Machine-learning estimates, not calculations

Crystal  Method  Remark  W_sep [J m-2]
hexagonal MgB2(10-10) on a zinc-blende BN(100) substrate  surrogate r2SCAN+rVV10  this method failed a lab check: work of separation  4.2
tetragonal Ti5Si4(101) on a cubic CaO(100) substrate  surrogate r2SCAN+rVV10  this method failed a lab check: work of separation  0.9
TaN(10-10) (P-62m) on a NaCl-type LiI(100) substrate  surrogate r2SCAN+rVV10  this method failed a lab check: work of separation  1.2
TiAl3-type NbGa3(001) on a tetragonal Mo3B2(100) substrate  surrogate r2SCAN+rVV10  -  4.2
Pna21 BiInO3(100) on Fm-3m K2Te(110)  surrogate r2SCAN+rVV10  -  0.9
CsCl-type ErMg(111) on a tetragonal MnIr(101) substrate  surrogate r2SCAN+rVV10  -  3.3
hexagonal YB2(10-11) on a cubic CoSi(100) substrate  surrogate r2SCAN+rVV10  -  2.8
cubic ScPt(111) on a hexagonal Ho(0001) substrate  surrogate r2SCAN+rVV10  -  3.3